Estimated by a model fitted to DFT

We ran ML-predicted hybrid DFT (HSE06) on the Nb–Li complex (Nb(Al)–Li(Al)) in corundum (Al2O3) and found that its E_b (positive if bound) for Li(Al) (q = -2) + Nb(Al) (q = +2) ⇌ (Li(Al)-Nb(Al)) (q = 0) is 2.17 eV.